Machine-learning estimates, not calculations

ML-r2SCAN+rVV10 gives defect chalcopyrite ZnAl₂Se₄(001) covered by cubic AlAs(100) an interface separation energy of 2.07 J/m^2.